InGaAs (43.75% In)–In₀.₀₆₂₅Al₀.₆₈₇₅Ga₀.₂₅P heterointerface, pseudomorphic on Ge(001); ML-HSE06 + SOC (remark: this method failed a lab check); CBO (second layer relative to the first layer) 0.19 eV
GaAs–Si₀.₁₂₅Ge₀.₈₄₃₇₅Sn₀.₀₃₁₂₅ heterointerface, pseudomorphic on Si₀.₅Ge₀.₅(001); ML-HSE06 + SOC (remark: this method failed a lab check); CBO (second layer relative to the first layer) 0.01 eV
InP–Si₀.₁₂₅Ge₀.₇₅Sn₀.₁₂₅ heterointerface, pseudomorphic on Si₀.₅₆₂₅Ge₀.₄₃₇₅(110); ML-HSE06 + SOC (remark: this method failed a lab check); CBO (second layer relative to the first layer) -0.04 eV
InGaP (50% In)–Hg₀.₂₅Zn₀.₃₇₅Mg₀.₃₇₅S heterointerface, pseudomorphic on GaAs(110); ML-HSE06 + SOC (remark: this method failed a lab check); CBO (second layer relative to the first layer) -0.42 eV
ZnSTe (68.75% Te)–AlAs heterointerface, pseudomorphic on GaSb(001); ML-HSE06 + SOC (remark: this method failed a lab check); CBO (second layer relative to the first layer) -0.17 eV
In0.8125Ga0.1875As0.5625P0.4375/In0.625Ga0.375As0.8125P0.1875 on GaAs(001); ML-HSE06 + SOC (remark: this method failed a lab check); CBO (second layer relative to the first layer) -0.02 eV
GaAs0.875P0.125/InP0.875Sb0.125 on GaSb(001); ML-HSE06 + SOC (remark: this method failed a lab check); CBO (second layer relative to the first layer) 0.17 eV
Al₀.₆₈₇₅Ga₀.₃₁₂₅As₀.₇₅P₀.₂₅–AlGaAs (37.5% Al) heterointerface, pseudomorphic on GaAs(110); ML-HSE06 + SOC (remark: this method failed a lab check); CBO (second layer relative to the first layer) 0.12 eV
Al₀.₆₈₇₅Ga₀.₃₁₂₅P₀.₂₅Sb₀.₇₅–HgCdS (56.25% Hg) heterointerface, pseudomorphic on InP(001); ML-HSE06 + SOC (remark: this method failed a lab check); CBO (second layer relative to the first layer) -1.33 eV
In0.25Ga0.75As0.3125P0.6875/Al0.375Ga0.625As on In0.5Al0.5P(001); ML-HSE06 + SOC (remark: this method failed a lab check); CBO (second layer relative to the first layer) 0.16 eV
InAsP (87.5% P)–GaPSb (75% Sb) heterointerface, pseudomorphic on GaSb(001); ML-HSE06 + SOC (remark: this method failed a lab check); CBO (second layer relative to the first layer) 0.28 eV
In₀.₃₇₅Ga₀.₆₂₅As₀.₂₅P₀.₇₅–AlAsP (6.25% P) heterointerface, pseudomorphic on Si₀.₆₂₅Ge₀.₃₇₅(001); ML-HSE06 + SOC (remark: this method failed a lab check); CBO (second layer relative to the first layer) -0.10 eV